Estimates, from a fitted model

Columns: ML-estimated Debye temperature [K]; ML-estimated melting point [K]; ML-estimated total thermal conductivity [W/(cm K)]; ML-estimated volume per atom [Å³ per atom]; ML-estimated enthalpy of formation [eV/atom]
BCTa2: 529, 3300, 0.494, 11.25, -0.77
LiPt2Si: 264, 1500, 0.402, 13.15, -0.77
Zr0.88Hf0.12C0.96: 677, 3600, 0.286, 13.17, -1.07
ZnGe0.25Si0.75P2: 451, 1600, 0.156, 19.27, -0.39
SrCu2As1.75Sb0.25: 233, 1300, 0.124, 19.42, -0.59
Cr6Ge6Sc: 499, 1400, 0.0351, 14.27, -0.26
SrNiS2 (space group P4/nmm): 333, 1500, 0.0216, 20.1, -1.36
Eu2Ni3Se2: 238, 1400, 0.0185, 19.38, -1.09